Machine-learning estimates for known or invented materials (not simulated directly):

We ran ML-r2SCAN+rVV10 on Te$_{0.77}$Si$_{0.1}$Ge$_{0.09}$S$_{0.04}$ glass (remark: a learned potential made the glass) and found that its density is 5.1 g/cm³.

We ran ML-r2SCAN+rVV10 on amorphous Y84Al16 oxide (remark: a learned potential made the glass) and found that its density is 4.9 g/cm³.

When Al$_{0.65}$Mg$_{0.35}$O$_{1.33}$ glass is calculated with ML-r2SCAN+rVV10 (remark: a learned potential made the glass), the density is 3.0 g/cm³.

When amorphous Ta53Pb47 oxide is calculated with ML-r2SCAN+rVV10 (remark: a learned potential made the glass), the density is 8.1 g/cm³.

When Zr$_{0.45}$Ge$_{0.35}$B$_{0.2}$O$_{1.9}$ glass is calculated with ML-r2SCAN+rVV10 (remark: a learned potential made the glass), the density is 4.4 g/cm³.

When Ge$_{0.58}$Ti$_{0.42}$O$_{x}$ glass is calculated with ML-r2SCAN+rVV10 (remark: a learned potential made the glass), the density is 3.8 g/cm³.

When Zr$_{0.73}$Ca$_{0.2}$Al$_{0.07}$O$_{1.76}$ glass is calculated with ML-r2SCAN+rVV10 (remark: a learned potential made the glass), the density is 4.9 g/cm³.

We ran ML-r2SCAN+rVV10 on Hf$_{0.51}$B$_{0.32}$Zr$_{0.17}$O$_{1.84}$ glass (remark: a learned potential made the glass) and found that its density is 6.8 g/cm³.

When W$_{0.66}$B$_{0.34}$ glass is calculated with ML-DFT (r2SCAN) (remark: a learned potential made the glass), the density is 16.3 g/cm³.

We ran ML-r2SCAN+rVV10 on S$_{0.6}$As$_{0.22}$Zr$_{0.18}$ glass (remark: a learned potential made the glass) and found that its density is 3.5 g/cm³.

We ran ML-r2SCAN+rVV10 on Ta$_{0.52}$W$_{0.48}$O$_{2.74}$ glass (remark: a learned potential made the glass) and found that its density is 6.3 g/cm³.

When hafnium silicon aluminum oxynitride glass (Hf$_{0.73}$Si$_{0.21}$Al$_{0.06}$O$_{1.36}$N$_{0.406}$) is calculated with ML-r2SCAN+rVV10 (remark: a learned potential made the glass), the density is 8.0 g/cm³.

When amorphous Ta64Al25Mg11 oxide is calculated with ML-r2SCAN+rVV10 (remark: a learned potential made the glass), the density is 6.6 g/cm³.

When Si$_{0.73}$Sr$_{0.15}$W$_{0.12}$O$_{1.97}$ glass is calculated with ML-r2SCAN+rVV10 (remark: a learned potential made the glass), the density is 3.2 g/cm³.

We ran ML-r2SCAN+rVV10 on Se$_{0.37}$Sn$_{0.26}$Te$_{0.22}$Ge$_{0.15}$ glass (remark: a learned potential made the glass) and found that its density is 5.3 g/cm³.

When amorphous Hf68Ti17N15 oxide is calculated with ML-r2SCAN+rVV10 (remark: a learned potential made the glass), the density is 7.9 g/cm³.